These calculated values have been blurred a little, so none is exact

approximate DFT-HSE06 gives Ge on Si's site next to interstitial O in diamond cubic Si (space group Fd-3m) a binding energy (positive if they attract) (Fermi level at the conduction band's bottom) of -0.07 eV.
approximate DFT-HSE06 gives a Nb-on-Hf substitution neighboring an Y-on-Hf substitution in monoclinic HfO2 (space group P2_1/c) (remark: the host may rearrange around Y_Hf(+1)) a binding energy (positive if they attract) (Fermi level at the host's own trapped hole's level) of 0.1 eV.
approximate DFT-HSE06 predicts that a Si-on-Sc substitution neighboring a vacant Sc site in cubic Sc2O3 (remark: the host may rearrange around Si_Sc–v_Sc(+3); the host may rearrange around v_Sc(+2); a lower state of v_Sc(+2) may be missing) has a binding energy (positive if they attract) (Si_Sc(+1) + v_Sc(+2) → Si_Sc–v_Sc(+3)) of 1.16 eV.
approximate DFT-HSE06 gives a Si-on-In substitution neighboring a Sn-on-In substitution in CuAu-I ordered In0.5Ga0.5As (space group P-4m2) (an ordered alloy) a binding energy (positive if they attract) (between neutral defects) of -0.41 eV.
approximate DFT-HSE06 gives a C-on-Al substitution neighboring a Hf-on-Al substitution in α-Al2O3 (space group R-3c) (remark: C_Al–Hf_Al(-3) has rearranged away from the named sites; the host may rearrange around C_Al–Hf_Al(-3); the host may rearrange around C_Al(-3)) a binding energy (positive if they attract) (C_Al(-3) + Hf_Al(0) → C_Al–Hf_Al(-3)) of 2.95 eV.
approximate DFT-HSE06 predicts that a P-on-N substitution neighboring a vacant N site in wurtzite GaN (space group P6_3mc) has a binding energy (positive if they attract) (P_N(0) + v_N(+1) → P_N–v_N(+1)) of 0.33 eV.
approximate DFT-HSE06 gives a Mg-on-Zn substitution neighboring a Si-on-Ga substitution in InGaZnO4 (space group P2/m) (an ordered alloy) a binding energy (positive if they attract) (Mg_Zn(0) + Si_Ga(+1) → Mg_Zn–Si_Ga(+1)) of 0.01 eV.